Estimates, from a fitted model

Columns: ML-estimated band gap E_g [electron volts]; ML-estimated thermal conductivity κ [W/(cm K)]; ML-estimated bulk modulus [GPa]; ML-estimated elastic modulus [GPa]
Ca₂Re₀.₇InOs₀.₃O₆ 1.26, 0.024, 154, 163
AuHSe 2.11, 0.021, 19.3, 20.3
La₂PbIF₇ 4.58, 0.012, 53, 62
orthorhombic NaLaGeS₄ [Pnma, #62] 3.22, 0.012, 33.4, 43.5
Ba₂SiSe₂S₂ 3.38, 0.009, 34.7, 44.1
Cs1.5K0.5P2PdSe6 1.70, 0.0068, 14.8, 18.8
Cu₀.₃₂Bi₁.₂₅Fe₀.₇₅Se₃ 0.39, 0.008, 41.3, 46.2
K₁.₉₆Rb₀.₀₄SbPO₆ 4.49, 0.023, 52, 71